Approximate values from a learned model (not calculations)

compound, symmetry, system, theory, remark, result
a-SiO₂/a-HfO₂ heterostructure with a ternary oxide interlayer of 75 cation% Ra and 25 cation% Y, -, -, ML-r2SCAN meta-GGA, a learned potential made the glass; this method failed a lab check; the HfO2 is largely crystalline, threshold voltage shift -0.97 V
Fr₃Rb(TeO₃)₂, "P3̄m1, no. 164", -, ML-r2SCAN meta-GGA, -, bulk modulus 22 GPa
RbCeHgTe3, Cmcm, -, ML-r2SCAN+rVV10, -, hole eff. mass 10 m0
Rh₂Ge₂O₇, "Fd3̄m, no. 227", (110) facet, ML-r2SCAN meta-GGA, -, IP 5.8 eV
Ba₂CaF₆ (barium calcium fluoride), "P6₃/m, no. 176", (112̄1) facet, ML-r2SCAN+rVV10, -, IP 7.8 eV
wurtzite-structured BeO(101̄0)–Ag(001) interface, -, -, ML-r2SCAN+rVV10 with HSE06 band edges, -, Ec − EF at the interface 5.1 eV
Mg₂Sn₃O₈ (magnesium tin oxide), "P6₃mc, no. 186", -, ML-evGW0, -, predicted band gap Eg 5.0 eV
1L-WSe₂ with an amorphous Ta₀.₈Hf₀.₂O₂.₄ overlayer, -, -, ML-r2SCAN with hybrid band edges, a learned potential made the glass; this method failed a lab check, conduction band offset (Ta₀.₈Hf₀.₂O₂.₄ relative to WSe₂) 0.4 eV
intermetallic LaSr₂In₉, "P6/mmm, no. 191", -, ML-r2SCAN meta-GGA, -, ΔHf -0.4 eV atom⁻¹
BaTl2O4, P63/mcm, -, ML-r2SCAN meta-GGA, -, static k value 17
YIn23Al8P32, P-42m, "neutral Y vacancy, Y-rich", ML-r2SCAN+rVV10, -, formation energy 6.5 eV
AgTaO₃/PbSnO₃ interface (substrate: K₀.₅Ag₀.₅Ta₀.₇₅Sb₀.₂₅O₃(001)), -, -, an ML model of a dielectric-dependent hybrid + SOC, this method failed a lab check, valence band offset (AgTaO₃ relative to PbSnO₃) 0.0 eV